Surrogate-model predictions

{"compound": "aluminum nitride (AlN)", "system": "Lu-In pair (Lu_Al–In_Al)", "method": "estimated HSE06", "pairing energy (In_Al (q = 0) + Lu_Al (q = +1) → (In_Al–Lu_Al) (q = +1), energy cost of separating the pair) [eV]": -0.06}
{"compound": "monoclinic zirconium dioxide", "system": "Zr-Sc pair (Zr_i–Sc_Zr)", "method": "ML-HSE06", "remark": "shallow levels aren't counted", "charge-state transition level (-1/-2) referenced to the VBM [eV]": 5.18}